Machine-learning estimates, not calculations

Ti8Se3(20-1) on a Ta(110) substrate
functional: surrogate r2SCAN+rVV10
ideal work of separation (W_sep): 4.2 J/m²

NbTe4(100) on a Zr(0001) substrate
functional: surrogate r2SCAN+rVV10
ideal work of separation (W_sep): 2.3 J/m²

Na3P(10-10) on a TeO2(101) substrate
functional: surrogate r2SCAN+rVV10
ideal work of separation (W_sep): 1.6 J/m²

In(110) on a V3Sb(110) substrate
functional: surrogate r2SCAN+rVV10
ideal work of separation (W_sep): 3.3 J/m²